{"compound": "BBa₂BrO₃", "space_group": "#150", "method": "ML-r2SCAN meta-GGA", "maximum thin-film energy harvesting figure of merit [GPa]": 0.39}
{"compound": "LaC₂ deposited on AlGaN₂(0001)", "method": "ML-r²SCAN with HSE06 band edges", "remark": "this method failed a lab check", "Schottky barrier height for holes [eV]": 3.40}
{"compound": "Ca₇Ga₈Ge₈Ir", "space_group": "#1", "method": "ML-r2SCAN meta-GGA", "absorption cross section per unit volume of a small sphere in water from 700 to 1350 nm [μm²/μm³]": 4.32}
{"compound": "Al₅Cu₇O₃₃P₆", "space_group": "#2", "method": "ML-r²SCAN+U", "C44 [GPa]": 65.2}
{"compound": "CdCs₃Se₅V", "space_group": "#12", "system": "for T = 300 K", "method": "ML-r2SCAN meta-GGA", "percent of lattice heat conduction due to interband phonon tunneling": 34.7}
{"compound": "Im-3m Li(110) on Fm-3m Rh(100)", "method": "ML-r²SCAN+rVV10", "ΔΦ (Li relative to Rh) [eV]": -1.89}
{"compound": "lanthanum disilicide (LaSi₂)", "space_group": "#164", "method": "ML-r2SCAN meta-GGA", "Debye-averaged speed of sound [km s⁻¹]": 3.20}
{"compound": "Nb₃Sn₂Ti₃", "space_group": "#155", "method": "ML-r2SCAN meta-GGA", "estimated band gap including spin-orbit coupling [eV]": 0.00}
{"compound": "PuSb₂Te₃", "space_group": "#164", "method": "ML-r²SCAN+rVV10", "Debye-averaged speed of sound [km s⁻¹]": 1.74}
{"compound": "Ag2AlGaS4", "space_group": "I-4", "method": "ML-r2SCAN meta-GGA", "maximum thickness-shear electromechanical coupling coefficient k² [%]": 5.6}
{"compound": "Al₆GaSr₂Zn", "space_group": "#166", "method": "ML-r2SCAN meta-GGA", "minimum plasma energy ħω_p [eV]": 2.78}
{"compound": "CoSi₃Ti", "space_group": "#65", "method": "ML-r2SCAN meta-GGA", "optical dielectric constant (real part, 633 nm)": 8.1}